ML-r2SCAN predicts that cubic CuGeIrNi [F-43m] has an interband imaginary permittivity ε″ at 1.25 eV of 22.
ML-r2SCAN predicts that monoclinic AlAuSr2 [P21/m] has an interband imaginary permittivity ε″ at 1.25 eV of 20.
ML-r2SCAN gives trigonal Fe4HfTi3Zn24 [P312] an interband imaginary permittivity ε″ at 1.25 eV of 38.
ML-r2SCAN predicts that tetragonal Co2MgZn2 [P4/mbm] has an interband imaginary permittivity ε″ at 1.25 eV of 33.
ML-r2SCAN predicts that cubic GaHf2Ru [F-43m] has an interband imaginary permittivity ε″ at 1.25 eV of 24.
ML-r2SCAN gives orthorhombic Ca6Dy4Pt5Rh5 [Amm2] an interband imaginary permittivity ε″ at 1.25 eV of 30.
ML-r2SCAN predicts that tetragonal AlHf2 [I4/mcm] has an interband imaginary permittivity ε″ at 1.25 eV of 20.
ML-r2SCAN predicts that tetragonal BiTaTi2 [P4/mmm] has an interband imaginary permittivity ε″ at 1.25 eV of 29.
ML-r2SCAN gives hexagonal NSr3 [P63/mcm] an interband imaginary permittivity ε″ at 1.25 eV of 4.0.
ML-r2SCAN gives rhombohedral PbS8W6 [R-3] an interband imaginary permittivity ε″ at 1.25 eV of 3.8.
ML-r2SCAN gives La3Hf2Al3Pd2 [I4/mmm] an interband imaginary permittivity ε″ at 1.25 eV of 32.
ML-r2SCAN gives Si3Ni7Ge2 [R-3m] an interband imaginary permittivity ε″ at 1.25 eV of 28.